Surrogate-model predictions

[ML-estimated r²SCAN+rVV10] film of cubic Pd₃Sn(111) on tetragonal TaO₂(100): work of separation = 1.42 J m⁻²
[ML-estimated r²SCAN+rVV10] film of cubic BaTe(100) on cubic ZnSe(100): work of separation = 0.57 J m⁻²
[ML-estimated r²SCAN+rVV10] film of hexagonal Zr₅Si₃(10-10) on rhombohedral BaTiO₃(11-20) (remark: this method failed a lab check: work of separation): work of separation = 2.42 J m⁻²
[ML-estimated r²SCAN+rVV10] Fm-3m Ag(110) on F-43m AlSb(111)A (remark: this method failed a lab check: work of separation): work of separation = 1.28 J m⁻²
[ML-estimated r²SCAN+rVV10] Pm-3m YMg(100) on Fm-3m Ag(100): work of separation = 2.12 J m⁻²
[ML-estimated r²SCAN+rVV10] film of cubic Fe₃Al(110) on tetragonal ZrAl₃(101): work of separation = 3.16 J m⁻²
[ML-estimated r²SCAN+rVV10] film of hexagonal NbSe₂(0001) on cubic PtAl(111): work of separation = 1.4 J m⁻²
[ML-estimated r²SCAN+rVV10] Cu(001) in contact with α-MoB-structured WB(112) (remark: this method has passed no lab check, and failed one on pairs that react): work of separation = 3.65 J m⁻²
[ML-estimated r²SCAN+rVV10] film of hexagonal LaGa₂(10-11) on rhombohedral NiCl₂(0001) (remark: this method failed a lab check: work of separation): work of separation = 0.36 J m⁻²
[ML-estimated r²SCAN+rVV10] film of monoclinic Ni₃Sn₄(20-1) on hexagonal LiPd(10-11): work of separation = 2.23 J m⁻²
[ML-estimated r²SCAN+rVV10] film of monoclinic CaAl₄O₇(100) on orthorhombic GdAlO₃(110): work of separation = 2.61 J m⁻²
[ML-estimated r²SCAN+rVV10] R-3m B(10-11) on 6H SiC(10-10): work of separation = 3.59 J m⁻²
[ML-estimated r²SCAN+rVV10] film of cubic Pd₃Sn(110) on cubic Al(111): work of separation = 3.58 J m⁻²
[ML-estimated r²SCAN+rVV10] film of cubic ScPt₃(100) on tetragonal NbPd₃(001): work of separation = 5.99 J m⁻²
[ML-estimated r²SCAN+rVV10] film of cubic Ca(110) on cubic Na₂S(110) (remark: this method failed a lab check: work of separation): work of separation = 0.64 J m⁻²
[ML-estimated r²SCAN+rVV10] P3121 IrGe4(0001) on R-3m Ba3Nb2O8(0001) (remark: this method failed a lab check: work of separation): work of separation = 0.73 J m⁻²